Estimates, from a fitted model

For each compound: ML-estimated energy gap [electronvolts]; ML-estimated characteristic Debye temperature [K]; ML-estimated highest phonon frequency [cm^-1]; ML-estimated melting point [kelvins]
Sr1.8La0.2CrO4 = 1.26 450 688 1927
Ca0.77Sr0.23TiGeO5 = 3.54 489 876 1565
KZn1.98Cd0.02BCl2O3 = 6.33 249 1247 1035
KVGeS4 = 1.45 229 463 1097
PdSi2As3 = 0.74 308 416 1062
Ni3TeS6 = 0.70 338 418 1031
MgSnAs2 = 1.11 265 300 1051
Zn0.57Mn0.43Ga2Se4 = 2.43 242 286 1276
K2Zn2.7Cd0.3S4 = 3.47 268 376 1293
Sr0.6Ba0.4PrAgSe3 = 1.99 215 184 1493
monoclinic Cu2SiS2.88O0.12 (Cc) = 2.50 349 602 1190
NiO0.96I0.04 = 3.54 554 482 2108
SnPb2S3 = 0.75 205 171 1104
H3LiZr2O6 (C2/m) = 5.19 497 2206 1291
K1.6Na2.4Ni7P6O24 = 4.23 556 1141 1517
Ag3As0.63Yb0.37S3 = 1.67 158 365 906
orthorhombic SrCu2GeTe4 (Ama2) = 0.85 196 224 1035
Cd0.2Mg1.8Ga2Se3Te2 = 2.24 204 340 1231
Cs2ReH9 = 5.07 161 1973 582
Lu0.3Yb0.7VO4 = 3.68 420 930 2066
MnBe(AsN2)2 = 2.65 544 903 1382
BiI2.3Br0.7 = 1.86 107 165 622
Sr1.38La0.62RhO4 = 1.06 374 681 1930
MgSn2S3 = 1.32 273 293 1087